Formula	Space group	Case	Method	Remark	Result
Ta5C3N3(010) slab	P212121	-	ML-r2SCAN	-	WF 3.74 eV
ZrMg5Rb2Se4S4	P21	-	ML-r2SCAN+rVV10	-	electron effective mass m* 2.19 m₀
tetragonal AlInP2(112) [zincblende (110)]/monoclinic SrGa4O7(110)	-	-	ML-r2SCAN+rVV10	this method failed a lab check	work per unit area to separate the interface into two free surfaces 1.60 J/m^2
In0.1875Al0.8125Sb/AlAs0.0625Sb0.9375 on Zn0.625Cd0.375Te(001)	-	-	ML-HSE06+SOC	this method failed a lab check	VBO (In0.1875Al0.8125Sb − AlAs0.0625Sb0.9375) 0.09 eV
In0.5625Al0.4375As/Zn0.375Cd0.25Mg0.375Se0.9375Te0.0625 on InP(001)	-	-	ML-HSE06+SOC	this method failed a lab check	VBO (In0.5625Al0.4375As − Zn0.375Cd0.25Mg0.375Se0.9375Te0.0625) 0.82 eV
In2LiK5NHS5	Cc	-	ML-r2SCAN+rVV10	-	formation energy -1.11 eV/atom
SrZrO3	R-3c	La on Zr's site	ML-HSE06	further charges may be stable	(0/1-) defect level above the top of the valence band 0.72 eV
BaSnO3/Ba0.5Pb0.5SnO3 heterojunction, coherently strained to (001)-oriented PbZrO3	-	-	an ML model of a dielectric-dependent hybrid+SOC	this method failed a lab check	CBO (Ba0.5Pb0.5SnO3 − BaSnO3) 0.22 eV
amorphous Zn0.55W0.24Sn0.21O1.69	-	-	ML-r2SCAN+rVV10	a learned potential made the glass	E-modulus 80 GPa
C8H22I6N2Ge2	C2/c	-	ML-r2SCAN+rVV10	-	electron effective mass m* 1.13 m₀
Cu4MgLa3As2	P-42m	-	ML-r2SCAN	-	formation energy -0.63 eV/atom
Ta(110)–HfSiO4(100) (zircon structure) interface	-	-	ML-r2SCAN+rVV10 with HSE06 band edges	-	φBn 2.44 eV
amorphous Ga0.57Ge0.12Si0.13Sb0.18	-	-	an ML model of a learned potential	-	density ρ 4.88 g/cm^3
HgAg2Rb3F9	P-3m1	-	ML-r2SCAN	-	formation energy -2.08 eV/atom
MoHoC2	Pnma	Mo–Ho exchange defect, charge: 0	ML-r2SCAN	-	total energy change on exchanging the positions of two nearby atoms 3.15 eV
ScSbSe3	R3m	point defect Sn_Sb	ML-r2SCAN+rVV10 with HSE06 band edges	further charges may be stable	(0/1-) defect level above the top of the valence band 0.00 eV
PdNi2Hf2	P2/m	-	ML-r2SCAN	-	B0 168 GPa
amorphous TaSiScOxNy (Ta:Si:Sc = 56:25:19, O:N = 60:40)	-	-	ML-r2SCAN	a learned potential made the glass	predicted electronic band gap taking tail states into account 2.57 eV
film of SmNbO4 on 4H-SiC	-	-	ML-r2SCAN with hybrid band edges	a learned potential made the glass; this method failed a lab check; 4f levels left out	electron tunneling barrier -0.22 eV
FeBi2SbH6(110) slab	P21/c	-	ML-r2SCAN+U	-	ionization energy 4.63 eV
Zn3Cu	P3m1	-	ML-revTPSS	-	formation energy -0.08 eV/atom
Fe2LuUH6(102) slab	Amm2	-	ML-BEEF-vdW, on RPBE's structures	-	energy of adsorption Ead of nitrogen at the BEEF-vdW level -1.41 eV
WScC2	I41/amd	-	ML-r2SCAN	-	predicted Eg 0.00 eV
Al2GaLa8(100) slab	C2/m	-	ML-r2SCAN+rVV10	-	surface energy 0.98 J/m^2